Estimated by a model fitted to DFT

* hexagonal TaB2(10-11)/hexagonal YCu5(0001): estimated r²SCAN+rVV10 ideal work of separation (W_sep) 3.29 J m-2
* L10 NbIr(100)/tetragonal Pr2O2Te(101): estimated r²SCAN+rVV10 (remark: this method failed a lab check: work of separation) ideal work of separation (W_sep) 1.95 J m-2
* Pbcn V2C(010) on Cmcm SrSn(010): estimated r²SCAN+rVV10 ideal work of separation (W_sep) 2 J m-2
* P-3m1 PtSe2(0001) on R3m NiS(11-20): estimated r²SCAN+rVV10 ideal work of separation (W_sep) 0.4 J m-2
* cubic MgPd(111)/cubic Co2MnGa(110): estimated r²SCAN+rVV10 ideal work of separation (W_sep) 2.98 J m-2
* Fm-3m LiBr(110) on Pnma LaYO3(001): estimated r²SCAN+rVV10 ideal work of separation (W_sep) 0.79 J m-2
* orthorhombic CoGe2(111)/cubic SrPd2(100): estimated r²SCAN+rVV10 ideal work of separation (W_sep) 2.48 J m-2
* hexagonal ZrNi3(10-10)/antifluorite Mg2Si(111): estimated r²SCAN+rVV10 (remark: this method failed a lab check: work of separation) ideal work of separation (W_sep) 2.31 J m-2
* hexagonal Re(10-10)/tetragonal CdSnAs2(110): estimated r²SCAN+rVV10 (remark: this method failed a lab check: work of separation) ideal work of separation (W_sep) 2.67 J m-2
* B2 VTc(111)/rhombohedral RbNdO2(0001): estimated r²SCAN+rVV10 (remark: this method failed a lab check: work of separation) ideal work of separation (W_sep) 0.61 J m-2
* Be(0001) bonded to PdSi(011): estimated r²SCAN+rVV10 (remark: this method has passed no lab check, and failed one on pairs that react) separation work 2.24 J m-2
* cubic NbRuSb(110)/cubic InAs(110): estimated r²SCAN+rVV10 ideal work of separation (W_sep) 2.09 J m-2
* hexagonal La(0001)/body-centered tetragonal In(110): estimated r²SCAN+rVV10 ideal work of separation (W_sep) 2.04 J m-2
* CaCu5-type ThIr5(11-21)/α-Pt2Si(100): estimated r²SCAN+rVV10 ideal work of separation (W_sep) 3.84 J m-2
* orthorhombic Ta3N5(001)/monoclinic PbTi3O7(100): estimated r²SCAN+rVV10 ideal work of separation (W_sep) 1.59 J m-2
* hexagonal Tb(10-11)/cubic ZrN(100): estimated r²SCAN+rVV10 ideal work of separation (W_sep) 2.18 J m-2
* RuAl(110) bonded to RuO2(110): estimated r²SCAN+rVV10 (remark: this method has passed no lab check, and failed one on pairs that react) separation work 3.24 J m-2
* cubic LaPd3(100)/tetragonal TaMoN(001): estimated r²SCAN+rVV10 ideal work of separation (W_sep) 2.24 J m-2
* P63/mcm Zr5Ge3(10-10) on Pm-3m LaSn3(110): estimated r²SCAN+rVV10 ideal work of separation (W_sep) 2.56 J m-2
* Fd-3m LaMg2(100) on I4/mmm Ba2ZrO4(001): estimated r²SCAN+rVV10 (remark: this method failed a lab check: work of separation) ideal work of separation (W_sep) 1.31 J m-2
* cubic AcH2(111)/L21 Co2FeAl(110): estimated r²SCAN+rVV10 ideal work of separation (W_sep) 2.1 J m-2
* rhombohedral Zr3O(11-23)/tetragonal Ba2PbO4(001): estimated r²SCAN+rVV10 (remark: this method failed a lab check: work of separation) ideal work of separation (W_sep) 3.48 J m-2
* P42/mnm RuO2(110) on Fm-3m Li2Te(110): estimated r²SCAN+rVV10 (remark: this method failed a lab check: work of separation) ideal work of separation (W_sep) 1.51 J m-2
* P6/mmm AlB2(10-12) on I-42m Cu2CdSiTe4(110): estimated r²SCAN+rVV10 (remark: this method failed a lab check: work of separation) ideal work of separation (W_sep) 1.08 J m-2